Rough figures, taken from calculations and perturbed at random

approximate HSE06 predicts that the Al_Ge substitutional defect in the first coordination shell of interstitial H in rutile GeO2 has a binding energy (positive if they attract) (Fermi level at mid-gap) of 0.79 eV.
approximate HSE06 gives the P_C-Ti_Si complex in 4H-SiC a binding energy (positive if they attract) (P_C(+1) + Ti_Si(-1) → P_C–Ti_Si(0)) of 0.8 eV.
approximate HSE06 gives Cu on Zn's site next to Ga on Zn's site in wurtzite ZnO a binding energy with the Fermi level at mid-gap of 0.41 eV.
approximate HSE06 predicts that Ga on Al's site next to interstitial H in α-Al2O3 (R-3c) (remark: Ga_Al–H_i(-3) has rearranged away from the named sites; some electrons of Ga_Al–H_i(-3) may be the host's own; some electrons of Ga_Al(-2) may be the host's own) has a binding energy associated with Ga_Al(-2) + H_i(-1) → Ga_Al–H_i(-3) of -0.52 eV.
approximate HSE06 gives C on N's site next to interstitial H in hexagonal BN (remark: C_N–H_i(-2) is lower with its parts further apart) an equilibrium binding energy at the conduction band's bottom of -1.01 eV.
approximate HSE06 predicts that the Si_La-V_La complex in hexagonal La2O3 (P-3m1) (remark: the host may rearrange around Si_La–v_La(+1); Si_La–v_La can rearrange into a lower defect; the host may rearrange around v_La(0)) has a fixed-charge binding energy (q = +1) of 0.39 eV.
approximate HSE06 gives a complex of Cl on the S site and Cl on the S site in 2H-MoS2 a stabilization energy of the pair in Cl_S(0) + Cl_S(0) → Cl_S–Cl_S(0) of 0.45 eV.
approximate HSE06 gives the H_i defect directly beside Mg substituting for Ga in zinc-blende GaP (F-43m) a fixed-charge binding energy for Mg_Ga(-1) + H_i(+1) → Mg_Ga–H_i(0) of 0.81 eV.